Crystal  Functional  n-type SBH [eV]
cadmium(0001) on a fluorite-structured strontium fluoride (110) substrate  ML-r2SCAN+rVV10 with HSE06 band edges  3.66